Machine-learning estimates, not calculations

Compound & Symmetry & Case & Theory & Remark & Result \\
\hline
4H-SiC & - & first-neighbour pair formed by Si at a site normally held by C and I occupying one Si site & surrogate HSE06 & shallow levels aren't counted & transition level above valence band (0/-1) 2.68 eV \\
o-HfO2 & Pca21 & Y on Hf's site next to interstitial N & estimated HSE06 & shallow levels aren't counted & +3/+2 ionization level above the VBM 0.64 eV \\
monoclinic ZrO2 & - & Cu on Zr's site next to a vacancy of O & estimated HSE06 & shallow levels aren't counted & transition level above valence band (+1/0) 1.53 eV \\